However they are worded, all statements below give machine-learned estimates of the named method's results, not calculations or measurements. Some random noise has been added.

System: Mn at an interstitial site adjacent to Y substituting for Si in β-Si3N4; functional: ML-HSE06; binding energy (drop in energy from two distant neutral defects to one neutral pair): 4.4 eV.
What does ML-HSE06 give for the neutral complex binding energy of a vacant Mo site in the first coordination shell of a single vanadium atom replacing Mo in monolayer MoS2? 1.30 eV.
In the ML-HSE06 description of interstitial Nb taken up by the Ga monovacancy in GaP (F-43m), the association energy (energy released on pairing, with all species neutral) is about 5.08 eV.
For an interstitial Al atom in the first coordination shell of substitutional Fe on the B site in bulk hexagonal BN, we find the ML-HSE06 pair dissociation energy (energy needed to split the neutral pair into isolated neutral defects) to be 5.1 eV.
At the ML-HSE06 level, the defect-defect binding energy for a pair of adjacent defects in monolayer MoSe2 comprising the Ru adatom and the F-on-Se substitution (remark: all defects neutral) is 1.25 eV.
The complex binding energy (sum of the two neutral formation energies minus that of the neutral pair) obtained with ML-HSE06 for a single N atom replacing O and Se substituting for O on neighbouring sites in Y2O3 (Ia-3) is 0.10 eV.
